Estimates for ideal, clean interfaces

Compound; Method; Remark; Work of interfacial separation [J/m^2]
antifluorite Ir2P(100)/tetragonal MoO2(100); surrogate r²SCAN+rVV10; -; 2.2
CsCl-type TiRe(100)/face-centered cubic Pt(100); surrogate r²SCAN+rVV10; -; 6.2
P4/nmm TaMoN(001) on Pa-3 PdAs2(100); surrogate r²SCAN+rVV10; -; 2
orthorhombic TiSi(110)/orthorhombic LiB3O5(100); surrogate r²SCAN+rVV10; this method failed a lab check: work of separation; 1.1